Estimates, from a fitted model

Columns: ML-estimated band gap [eV]; ML-estimated highest phonon frequency [cm⁻¹]; ML-estimated atomic volume [Å³]; ML-estimated Debye temperature [kelvin]; ML-estimated thermal conductivity [W m⁻¹ K⁻¹]
LiCaH3 is 3.83, 1100, 9.8, 752, 6.5
Cd2Sb2O5 (P-1) is 3.00, 670, 15.9, 248, 1.9
AgCe₀.₉₈Y₀.₀₂HgSe₃ is 1.36, 200, 25, 174, 0.56
Ca₂HfO₄ is 5.88, 680, 13.2, 491, 4.1
CsTaW0.25Te0.75O6 is 3.42, 980, 15.8, 325, 1.6
K₂WBr₆ is 1.53, 250, 31, 127, 0.8
ScLiZrSe4 is 1.31, 310, 23, 246, 1.4
Ca₅La₄Tl₂O₁₄ is 3.42, 600, 15.3, 370, 1.5
CaHI₃O₉ is 4.09, 1300, 14.4, 246, 0.9
K₀.₁₂Cs₁.₈₈P₂S₆ is 2.89, 610, 30, 151, 0.9
KCl₀.₉F₀.₁ is 8.31, 180, 30, 236, 3.5
Ba₁.₉₈Sr₀.₀₂InTaO₆ is 4.17, 800, 14.3, 438, 4.2
Ba₂Cu₂HfTe₅ is 0.81, 190, 29, 182, 0.70
KDyGeSe4 is 2.20, 290, 28, 180, 1.0
BaGeTe₂ is 0.92, 170, 35, 171, 0.79
Sn0.6Mn0.4O2 is 2.20, 750, 10.8, 576, 18
Cr₀.₇₉CuIr₁.₂₁Se₄ is 0.32, 280, 19.5, 210, 1.3
Al₀.₆₄In₀.₁₃Ga₀.₁₆₁B₀.₀₆₉N is 4.18, 890, 10.9, 723, 7.8
CaGdO(PO₄) is 6.69, 1000, 12.4, 465, 2.4
Zn₃PSe₄Br is 2.59, 400, 25, 209, 1.2
Rb₂SrGeS₄ is 3.65, 410, 28, 208, 1.0
ZnInCu₀.₆Ag₀.₄Se₃ is 1.46, 240, 25, 218, 1.3
Tb₄ZrSe₄O₄ is 1.20, 530, 19.1, 295, 1.7
In₂ZnO₄ (Fd3̄m, No. 227) is 3.11, 620, 12.5, 435, 11
K3WN3 is 2.26, 970, 20, 252, 2.3
Bi₀.₄₆Sb₁.₅₄Se₂.₄S₀.₆ is 1.03, 260, 27, 180, 0.62
Pb₀.₈Sn₀.₂Se₀.₈F₀.₂ is 0.50, 140, 27, 166, 0.71
indium selenide chloride is 2.71, 270, 27, 168, 1.9
Cu₂Sn₀.₆Si₀.₄S₃ (Cc, No. 9) is 1.36, 510, 19.1, 306, 1.6
InHWSeO7 is 4.19, 1600, 13.2, 264, 1.7
CuInS₀.₃₇Se₁.₆₃ is 1.04, 300, 24, 227, 2.7
Be2Mg0.2Mn0.8Te3 is 2.31, 470, 25, 250, 4.6